Machine-learning estimates, not calculations

P63mc MoN(11-20) on R-3 CaPdF6(01-12)
functional: surrogate r2SCAN+rVV10
remark: this method failed a lab check: work of separation
work of separation: 3.57 J/m²

P63/mmc YSF(0001) on I-42d CuInSe2(101)
functional: surrogate r2SCAN+rVV10
work of separation: 0.47 J/m²

Fm-3m Al(110)/Pnma ScAlO3(100)
functional: surrogate r2SCAN+rVV10
remark: this method failed a lab check: work of separation
work of separation: 1.66 J/m²

Fm-3m TiN(100)/P4/nmm BiOCl(001)
functional: surrogate r2SCAN+rVV10
remark: this method failed a lab check: work of separation
work of separation: 0.56 J/m²